Estimated by a model fitted to DFT

Task: estimate the estimated r2SCAN+rVV10 result for TiAl(110) [P4/mmm] on top of CuAl(10-1) [C2/m].
Answer: interface separation energy 2.97 J/m2